{"compound": "Pt2Ag", "space_group": "P-3", "method": "ML-r2SCAN", "bulk modulus B [GPa]": 205}
{"compound": "Hg2InSb5", "space_group": "Cm, no. 8", "method": "ML-r2SCAN", "predicted energy gap [eV]": 0.00}